A fitted model's guesses (not simulated directly)

ML-r2SCAN run on largely disordered YTa on amorphous HfO2 with 2 O/nm² between them (remark: a learned potential made the glass; this method failed a lab check) finished: effective gate work function φ_m,eff = 3.42 eV